Machine-learning estimates, not calculations

β-Co(100)/orthorhombic BaPd(010) stack
functional: ML-estimated r2SCAN+rVV10
work of separation: 1.59 J/m²

tetragonal FeGa3(001)/pyrite-type PtAs2(100) stack
functional: ML-estimated r2SCAN+rVV10
work of separation: 2.18 J/m²

cubic RbF(100)/cubic CdTe(110) stack
functional: ML-estimated r2SCAN+rVV10
work of separation: 0.26 J/m²

tetragonal Cr5B3(101)/cubic La(110) stack
functional: ML-estimated r2SCAN+rVV10
work of separation: 3.51 J/m²

Pbam Ru5Si3(110) on Cmcm Pd3S(110)
functional: ML-estimated r2SCAN+rVV10
work of separation: 3.57 J/m²

B1 LiF(100)/rhombohedral MgAl2Se4(0001) stack
functional: ML-estimated r2SCAN+rVV10
work of separation: 0.22 J/m²

Pm-3m YbIn(110) on R-3m RbDyO2(10-14)
functional: ML-estimated r2SCAN+rVV10
remark: this method failed a lab check: work of separation
work of separation: 1.01 J/m²

P4/mcc NbTe4(100) on Immm Sr2PdO3(001)
functional: ML-estimated r2SCAN+rVV10
remark: this method failed a lab check: work of separation
work of separation: 0.51 J/m²

P6/mmm YB2(10-10) on Fd-3m YNi2(111)
functional: ML-estimated r2SCAN+rVV10
work of separation: 4.31 J/m²

cubic MgAu(111)/tetragonal Ba2CaWO6(101) stack
functional: ML-estimated r2SCAN+rVV10
remark: this method failed a lab check: work of separation
work of separation: 1.69 J/m²

Ibam Na3AgO2(110) on Cmc21 BaMgF4(010)
functional: ML-estimated r2SCAN+rVV10
work of separation: 0.72 J/m²

Fm-3m Ca(110) on Fd-3m Si(110)
functional: ML-estimated r2SCAN+rVV10
remark: this method failed a lab check: work of separation
work of separation: 2.91 J/m²

Pm-3m Ni3Si(100) on Fd-3m Ge(100)
functional: ML-estimated r2SCAN+rVV10
remark: this method failed a lab check: work of separation
work of separation: 3.1 J/m²

I4/mcm Hf2Si(001) on Fm-3m ErAs(100)
functional: ML-estimated r2SCAN+rVV10
work of separation: 2.56 J/m²

monoclinic ZrTe3(001)/tetragonal Y2BiO2(001) stack
functional: ML-estimated r2SCAN+rVV10
work of separation: 2.2 J/m²

hexagonal Co(10-11)/face-centered cubic Pb(100) stack
functional: ML-estimated r2SCAN+rVV10
work of separation: 2.12 J/m²

trigonal Ti3O(10-10)/hexagonal Na3Sb(0001) stack
functional: ML-estimated r2SCAN+rVV10
remark: this method failed a lab check: work of separation
work of separation: 1.12 J/m²

hexagonal Zr5Si3(10-10)/hexagonal close-packed Os(0001) stack
functional: ML-estimated r2SCAN+rVV10
work of separation: 5.06 J/m²

cubic ZnSe(110)/2H delafossite AgAlO2(10-10) stack
functional: ML-estimated r2SCAN+rVV10
work of separation: 0.63 J/m²

orthorhombic V2C(110)/cubic ZrMo2(100) stack
functional: ML-estimated r2SCAN+rVV10
work of separation: 4.78 J/m²

cubic ScB12(111)/cubic YIr2(111) stack
functional: ML-estimated r2SCAN+rVV10
work of separation: 5.6 J/m²

I4/mmm NbGa3(101) on P3121 Te(10-10)
functional: ML-estimated r2SCAN+rVV10
remark: this method failed a lab check: work of separation
work of separation: 1.59 J/m²

orthorhombic KO(110)/zircon-type ThSiO4(100) stack
functional: ML-estimated r2SCAN+rVV10
work of separation: 1.23 J/m²

Pm-3m YbHg(111) on P-3m1 PtTe2(0001)
functional: ML-estimated r2SCAN+rVV10
work of separation: 1.42 J/m²

cubic GaAs(110)/tetragonal AlInAs2(112) [zincblende (110)] stack
functional: ML-estimated r2SCAN+rVV10
work of separation: 1.66 J/m²

hexagonal Re(0001)/tetragonal CuGaTe2(110) stack
functional: ML-estimated r2SCAN+rVV10
remark: this method failed a lab check: work of separation
work of separation: 2.15 J/m²

Pnma MoO3(100) on Pna21 CdP2(100)
functional: ML-estimated r2SCAN+rVV10
work of separation: 0.7 J/m²

tetragonal CuMnAs(100)/tetragonal TaAs(001) stack
functional: ML-estimated r2SCAN+rVV10
work of separation: 3.46 J/m²

α-GaF3(10-14)/monoclinic TiS3(001) stack
functional: ML-estimated r2SCAN+rVV10
work of separation: 0.35 J/m²

face-centered cubic Pt(100)/pyrochlore La2Sn2O7(100) stack
functional: ML-estimated r2SCAN+rVV10
remark: this method failed a lab check: work of separation
work of separation: 1.37 J/m²

Pm-3m BaNbO3(100) on C2/m TiO(201)
functional: ML-estimated r2SCAN+rVV10
work of separation: 2.78 J/m²

trigonal HfTe2(0001)/B3 BeTe(111)A stack
functional: ML-estimated r2SCAN+rVV10
remark: this method failed a lab check: work of separation
work of separation: 0.45 J/m²